Machine-learning estimates, not calculations

According to estimated r2SCAN+rVV10, nickel(111) [Fm-3m] with a tantalum nitride (100) [Fm-3m] overlayer has a separation work of 3.59 J/m².

At the estimated r2SCAN+rVV10 level, ruthenium aluminide (110) [Pm-3m] with a Ni₃Ge(110) [Pm-3m] overlayer shows a separation work of 4.69 J/m².

According to estimated r2SCAN+rVV10, Pm-3m VTc(111) on I-42m Zr3GeO8(001) (remark: this method failed a lab check: work of separation) has a separation work of 2.52 J/m².

According to estimated r2SCAN+rVV10, niobium-tin(100) [Pm-3n] with a Hf₅Te₄(110) [I4/m] overlayer has a separation work of 1.86 J/m².

According to estimated r2SCAN+rVV10, PdHg(111) [P4/mmm] with a trinickel diselenide (10-11) [R32] overlayer has a separation work of 1.62 J/m².

According to estimated r2SCAN+rVV10, calcium cyanamide (11-20) [R-3m] with a ruthenium(0001) [P6₃/mmc] overlayer (remark: this method failed a lab check: work of separation) has a separation work of 1.07 J/m².

According to estimated r2SCAN+rVV10, strontium germanate (11-1) [C2/c] with a TmMg(100) [Pm-3m] overlayer (remark: this method failed a lab check: work of separation) has a separation work of 1.95 J/m².

According to estimated r2SCAN+rVV10, LiPd(10-10) [P-6m2] with a Pt₃Ge(101) [I4/mcm] overlayer has a separation work of 3.08 J/m².

According to estimated r2SCAN+rVV10, zinc sulfide (10-10) [P6₃mc] [4H polytype] with a LaCu₂(10-10) [P6/mmm] overlayer (remark: this method failed a lab check: work of separation) has a separation work of 1.64 J/m².

According to estimated r2SCAN+rVV10, CuPd(110) on Ni2Si(101) (Co2Si structure) (remark: this method has passed no lab check, and failed one on pairs that react) has an ideal work of separation (W_sep) of 3.82 J/m².

According to estimated r2SCAN+rVV10, germanium(100) [Fd-3m] with an yttrium disilicide (001) [I4₁/amd] overlayer (remark: this method failed a lab check: work of separation) has a separation work of 2.35 J/m².

According to estimated r2SCAN+rVV10, lanthanum oxide (01-11) [P-3m1] with a thulium(0001) [P6₃/mmc] overlayer (remark: this method failed a lab check: work of separation) has a separation work of 1.74 J/m².

According to estimated r2SCAN+rVV10, Sr₂In₂O₅(100) [Ima2] with a gallium arsenide (110) [F-43m] overlayer has a separation work of 1.7 J/m².

At the estimated r2SCAN+rVV10 level, yttrium disilicide (10-10) [P6/mmm] with a LiPb(11-20) [R-3m] overlayer shows a separation work of 1 J/m².

According to estimated r2SCAN+rVV10, gallium antimonide (100) [F-43m] with a strontium orthotitanate (001) [I4/mmm] overlayer has a separation work of 0.79 J/m².

According to estimated r2SCAN+rVV10, platinum diarsenide (110) [Pa-3] with a Ba₂BiSbO₆(10-14) [R-3] overlayer has a separation work of 1.14 J/m².

According to estimated r2SCAN+rVV10, V₂B₃(010) [Cmcm] with a titanium aluminide (110) [P4/mmm] overlayer has a separation work of 4.43 J/m².

At the estimated r2SCAN+rVV10 level, Pm-3m TiRu(110) on P63/mmc Ru(0001) shows a separation work of 5.15 J/m².

At the estimated r2SCAN+rVV10 level, Nb₃Pt(110) [Pm-3n] with a Ti₃AlN(110) [Pm-3m] overlayer shows a separation work of 5.43 J/m².

At the estimated r2SCAN+rVV10 level, I4/mmm WSi2(001) on P-3m1 SnSe2(0001) (remark: this method failed a lab check: work of separation) shows a separation work of 1.28 J/m².

According to estimated r2SCAN+rVV10, Pd₁₆S₇(110) [I-43m] with a dititanium oxide (0001) [P-3m1] overlayer has a separation work of 4.76 J/m².

According to estimated r2SCAN+rVV10, palladium thiophosphate (0001) [P-3m1] with a molybdenum ditelluride (0001) [P6₃/mmc] overlayer has a separation work of 0.16 J/m².

At the estimated r2SCAN+rVV10 level, Co₂MnGa(100) [Fm-3m] with a niobium nitride (100) [Fm-3m] overlayer shows a separation work of 3.24 J/m².

At the estimated r2SCAN+rVV10 level, Ir(111) on Mo2N(001) (anti-anatase structure) (remark: this method has passed no lab check, and failed one on pairs that react) shows an ideal work of separation (W_sep) of 4.17 J/m².